Estimates, from a fitted model

Columns: ML-estimated volume per atom [Å³]; ML-estimated characteristic Debye temperature [kelvins]; ML-estimated formation energy [eV per atom]
La4MnCu6O10, 14.55 313 -2.27
KAuBr4O12, 16.05 205 -0.21
As2H10Se4Ta2O, 15.24 190 -0.41
Pd0.85Pt0.15S2, 18.65 255 -0.29
LiDyTe2, 28.7 199 -1.46
orthorhombic As2GaGd (#62), 22.2 273 -0.93
Ag2O14P4Zn3, 12.83 346 -2.10
LaAl11, 18.68 438 -0.20